Approximate values: calculated results with some random noise added.

Our approximate r2SCAN+rVV10 estimate of the work of interfacial separation for the tetragonal BaTe2 (112)/rhombohedral B (11-20) interface is about 1.6 J m-2.
If approximate r2SCAN meta-GGA is used for Ga on Si's site next to interstitial Cu in alpha-quartz SiO2 (P3221), the resulting (+/0) thermodynamic transition level above the valence band edge is 1.68 eV.
The CBO (CaS relative to ScF3) that approximate r2SCAN+rVV10 with HSE06 band edges assigns to cubic CaS (100)/cubic ScF3 (100) is -0.6 eV.
In approximate r2SCAN (Ansatz, on a learned potential's structure, coarse mesh), the segregation energy per defect associated with a Σ13(510) molybdenum grain boundary containing one vacancy at the spacious site and another at the compressed site is -3.29 eV.
